Compound	Symmetry	Functional	Interband ε2 (1.5 eV)
LaMnPd6	Fm-3m	ML-r²SCAN	18.3
Bi2 Co1 In1	P4/mmm, tetragonal	ML-r²SCAN	35.1
Au6 Ca2 Cu1	P-3m1, trigonal	ML-r²SCAN	19.2
Au3 Ir12 Pt1 Sn12	P6₃/mmc, hexagonal	ML-r²SCAN	22.1